Surrogate-model predictions

1. α-quartz GeO2, nearest-neighbor pair of Ti at a Ge site and Sc substituting for Ge: ML-predicted HSE06 (remark: shallow levels aren't counted) transition level above valence band (0/-1) 1.88 eV
2. rutile TiO2, complex of a Be atom at an interstitial site and a F_i interstitial: ML-predicted HSE06 (remark: shallow levels aren't counted) location of ε(+1/0) above the valence band edge 3.09 eV
3. wurtzite GaN, nearest-neighbour pair of Sb occupying one Ga site and the N monovacancy: ML-HSE06 (remark: shallow levels aren't counted) thermodynamic charge transition level (+3/+2) from the valence band 1.58 eV
4. wurtzite AlN, interstitial H paired with the Na-on-Al substitution at nearest-neighbour distance: estimated HSE06 (remark: shallow levels aren't counted) transition level for +1/0 relative to the VBM 0.68 eV
5. α-Al2O3, Si_Al substitution paired with a manganese interstitial: surrogate HSE06 (remark: shallow levels aren't counted) (+4/+3) level measured from the valence band maximum 1.33 eV
6. tetragonal SrTiO3, complex of calcium on the titanium site and manganese replacing a titanium atom: ML-estimated HSE06 (remark: shallow levels aren't counted) thermodynamic 0/-2 level above the valence band 0.93 eV
7. bulk 2H-MoS2, 1NN complex of the Ba_Mo substitutional defect with an empty S lattice site: ML-HSE06 (remark: shallow levels aren't counted) position of the 0/-1 level above the VBM 0.69 eV
8. ZrSiO4 (space group I41/amd), B at a site normally held by Si next to Na on the Zr sublattice: ML-estimated HSE06 (remark: shallow levels aren't counted) -3/-4 level relative to the VBM 2.6 eV
9. monoclinic HfO2 (space group P21/c), nearest-neighbour configuration of Ti substituting for Hf and the Cu_i defect: surrogate HSE06 (remark: shallow levels aren't counted) ε(+2/+1) referenced to the valence band edge 2.39 eV
10. alpha-SnO, complex of Zr occupying one Sn site and Fe at an interstitial site at nearest-neighbour separation: ML-HSE06 (remark: shallow levels aren't counted) transition level above valence band (+2/+1) 0.5 eV
11. hafnon, HfSiO4, Ta on the Hf site beside Fe replacing a Hf atom: ML-HSE06 (remark: shallow levels aren't counted) thermodynamic charge transition level (+2/+1) from the valence band 0.41 eV
12. β-Si3N4 (space group P63/m), P_Si-Na_i complex: ML-HSE06 (remark: shallow levels aren't counted) transition level above valence band (-2/-4) 5.69 eV